Estimated by a model fitted to DFT

At the ML-estimated DFT-HSE06 level, interstitial Si diffusion in fluorite-type calcium difluoride (Fm-3m) (net charge +4) shows a migration barrier of 2.31 eV. At the ML-estimated DFT-HSE06 level, interstitial As diffusion in 4H-carborundum (P6_3mc) (singly positive) shows a migration barrier of 2.45 eV. At the surrogate DFT-HSE06 level, interstitial Sb diffusion in bixbyite scandium(III) oxide (Ia-3) (net charge +5) shows a migration barrier of 2.44 eV. According to surrogate DFT-r2SCAN, interstitial H diffusion in rhombohedral lithium metatantalate (R3c) (singly negative) has a migration barrier of 0.76 eV. At the ML-predicted DFT-r2SCAN level, As migration by the interstitial mechanism in C (Fd-3m) (diamond-cubic, charge +1) shows a migration barrier of 4.11 eV. According to ML-DFT-r2SCAN, interstitial Cd diffusion in polar orthorhombic hafnium dioxide (Pca2_1) (doubly positive) has a migration barrier of 1.6 eV. According to ML-estimated DFT-r2SCAN, interstitial C diffusion in ordered zincblende Si0.5Ge0.5 (F-43m) (doubly negative) has a migration barrier of 0.83 eV. According to estimated DFT-r2SCAN, interstitial Cr diffusion in tetragonal zirconium oxide (P4_2/nmc) (singly positive) has a migration barrier of 2.22 eV. At the estimated DFT-r2SCAN level, diffusion of the Na_Ga-V_Ga complex in β-gallia (C2/m) (net charge -5) shows a migration barrier of 1.9 eV. At the ML-predicted DFT-r2SCAN level, interstitial I diffusion in zincblende zinc(II) sulfide (F-43m) (singly positive) shows a migration barrier of 0.66 eV. At the ML-predicted DFT-r2SCAN level, diffusion of the Fe_Ga-V_Ga complex in zincblende gallium(III) arsenide (F-43m) (triply negative) shows a migration barrier of 1.93 eV. According to ML-estimated DFT-r2SCAN, Zn migration by the vacancy mechanism in Nb (Im-3m) (bcc, on Nb's site, paired with a vacancy of Nb) has a migration barrier of 0.97 eV.